Output of a DFT surrogate

compound; space group; theory; electron effective mass [mₑ]
LaMgInTe3; Cmcm, orthorhombic; ML-r2SCAN+rVV10; 0.71